Compound, Symmetry, Theory, Efficiency of an ideal solar cell 0.5 μm thick by direct absorption [%]
NbTl3Te2S6, P-1, ML-r2SCAN+rVV10 shifted to the HSE06 gap, 27
LaLiRbBr5, C2/c, ML-r2SCAN+rVV10 shifted to the HSE06 gap, 0
beta-trilithium arsenate, -, ML-r2SCAN shifted to the HSE06 gap, 0
As4O7F5, P1, ML-r2SCAN+U shifted to the HSE06 gap, 0
EuCsAt3, I4/mcm, ML-r2SCAN+rVV10 shifted to the HSE06 gap, 4
Ca4SeTe3, Pmn2_1, ML-r2SCAN+rVV10 shifted to the HSE06 gap, 2
Sr3Zn2SbAs2P, P-31m, ML-r2SCAN+rVV10 shifted to the HSE06 gap, 11
B12H12S5N5, P2_1/c, ML-r2SCAN+rVV10 shifted to the HSE06 gap, 0
C20H12Cd3N2O12, P-1, ML-r2SCAN+rVV10 shifted to the HSE06 gap, 0
RbSe2, I-42d, ML-r2SCAN+rVV10 shifted to the HSE06 gap, 18
KBiW2O8, C2/c, ML-r2SCAN shifted to the HSE06 gap, 0
Nb6MnTl2Cl18, R-3, ML-r2SCAN+U shifted to the HSE06 gap, 17
Ge4H16B5NO11, Pnna, ML-r2SCAN+rVV10 shifted to the HSE06 gap, 0
BeZnTe2, Pmn2_1, ML-r2SCAN shifted to the HSE06 gap, 3
CsH4Br3, C2/m, ML-r2SCAN+rVV10 shifted to the HSE06 gap, 0
Na2ZrMoO6, Fm-3m, ML-r2SCAN shifted to the HSE06 gap, 3